crystal; symmetry; system; method; remark; defect formation energy of the 0 charge state for E_F at the valence band edge [eV]
K3Al2Sb3; P21/m; Ba on K's site, in the growth that favours it most; ML-r²SCAN+rVV10 with HSE06 band edges; further charges may be stable; 1.19
monoclinic Ag₂CdGeTe₂Se₂; #5; N(Ge) center, in the growth environment that most promotes this defect; ML-r²SCAN+rVV10 with HSE06 band edges; further charges may be stable; 3.08
cubic chromic sulfide; #215; F(Cr) center, in the growth environment that most promotes this defect; ML-r²SCAN+rVV10 with HSE06 band edges; further charges may be stable; 1.98
monoclinic Al₂In₄Si₃Ge₃Te₁₈; #8; As(Te) center, in the growth environment that most promotes this defect; ML-r²SCAN+rVV10 with HSE06 band edges; further charges may be stable; 1.03
chalcopyrite magnesium germanium diarsenide; -; V(As) center, in the growth environment that most promotes this defect; ML-r²SCAN with HSE06 band edges; further charges may be stable; 2.21
CuHg2GaS4; I-4; Pr on Hg's site, in the growth that favours it most; ML-r²SCAN with HSE06 band edges; further charges may be stable; 1.49
CdBeSe2; Pna21; interstitial Se, in the growth that favours it most; ML-r²SCAN with HSE06 band edges; further charges may be stable; 2.07
CdAl2GeAs4; I-42m; interstitial H, in the growth that favours it most; ML-r²SCAN+rVV10 with HSE06 band edges; further charges may be stable; 2.25
wurtzstannite copper zinc silicon selenide; -; Ga(Zn) center, in the growth environment that most promotes this defect; ML-r²SCAN with HSE06 band edges; further charges may be stable; 1.43
rhombohedral germanium(II) selenide; #160; Seᵢ center, in the growth environment that most promotes this defect; ML-r²SCAN+rVV10 with HSE06 band edges; further charges may be stable; 2.44
triclinic CeZr₃O₈; #1; Y(Ce) center, in the growth environment that most promotes this defect; ML-r²SCAN with HSE06 band edges; further charges may be stable; 1.13
InAlSb2; P-4m2; Al vacancy, in the growth that favours it most; ML-r²SCAN+rVV10 with HSE06 band edges; further charges may be stable; 2.38
tetragonal BaZnAsF; #129; In(Zn) center, in the growth environment that most promotes this defect; ML-r²SCAN with HSE06 band edges; further charges may be stable; 0.61
orthorhombic TlCu₂AlSe₄; #31; Seᵢ center, in the growth environment that most promotes this defect; ML-r²SCAN with HSE06 band edges; further charges may be stable; 1.70
Mg2TaN3; C2/m; Tm on Mg's site, in the growth that favours it most; ML-r²SCAN with HSE06 band edges; further charges may be stable; 0.55
TlTbCu2O2Se2; I4/m; Tl vacancy, in the growth that favours it most; ML-r²SCAN with HSE06 band edges; further charges may be stable; 0.88
SnSe; Pnma; Zr on Sn's site, in the growth that favours it most; ML-r²SCAN+rVV10 with HSE06 band edges; further charges may be stable; 2.03
Ba2AlNbO6; Fm-3m; K on Ba's site, in the growth that favours it most; ML-r²SCAN with HSE06 band edges; further charges may be stable; 1.89
Al2CS; P-4m2; Si on Al's site, in the growth that favours it most; ML-r²SCAN with HSE06 band edges; further charges may be stable; 0.56
triclinic AgSeS₅; #2; V(Ag) center, in the growth environment that most promotes this defect; ML-r²SCAN with HSE06 band edges; further charges may be stable; 0.69
rhombohedral ZnIn₄As₄S; #160; C(As) center, in the growth environment that most promotes this defect; ML-r²SCAN+rVV10 with HSE06 band edges; further charges may be stable; 2.30
Ga4AsP3; P-43m; Mg on Ga's site, in the growth that favours it most; ML-r²SCAN with HSE06 band edges; further charges may be stable; 1.33
stannite-type CuZn₂GaS₄; -; Ga(Zn) center, in the growth environment that most promotes this defect; ML-r²SCAN with HSE06 band edges; further charges may be stable; 1.45
tetragonal silicon(IV) oxide; #122; C(O) center, in the growth environment that most promotes this defect; ML-r²SCAN with HSE06 band edges; further charges may be stable; 3.82